Approximate values from a learned model (not first-principles results).

[ML-r2SCAN+U] Mn2VO6 (P21/c): distance to the next conduction band of its spin = 0.05 eV